These calculated values have been blurred a little, so none is exact.

Approximate r²SCAN | the complex formed by an Al substitutional on Zr and H at an interstitial site in baddeleyite (ZrO2) | (+/0) thermodynamic transition level above the valence band edge | about -0.60 eV
The binding energy (positive = bound) for neutral defects that approximate HSE06 assigns to the complex formed by a Hf substitutional on In and the O self-interstitial in ZnGaInO4 (P2/m, compositionally ordered alloy) is 0.62 eV.
In the case of interstitial Sn (Sn_i) diffusion in Al2O3 (R-3c, corundum, net charge 0) (remark: In r2SCAN a form with the displaced host atom further from the guest, or the host further rearranged, lies up to 0.4 eV below the lowest compact form), the E_mig for 3D diffusion from approximate HSE06 is 2.6 eV.
For the conduction band offset of Si0.53125Ge0.46875 with respect to Si0.75Ge0.25 for SiGe (Ge content 25%)/SiGe (Ge content 46.875%) on Si0.75Ge0.25(001), the approximate HSE06+SOC value is -0.1 eV.
Note on Al0.3125Ga0.6875As0.4375P0.5625/GaAs on GaAs(110): conduction band offset of GaAs with respect to Al0.3125Ga0.6875As0.4375P0.5625 with approximate HSE06+SOC is -0.2 eV.
